Predictions of a model fitted to DFT for materials that may not exist (not first-principles results).

| compound | space group | theory | B [GPa] |
|---|---|---|---|
| RbAsS2 | No. 166 | ML-r²SCAN+rVV10 | 22 |
| RhTi3GaB3 | Pmmm | ML-r2SCAN | 202 |
| CaBiPt3Pb2 | P4mm | ML-r2SCAN | 77 |
| Pd3Pb2Se2 | No. 166 | ML-r2SCAN | 62 |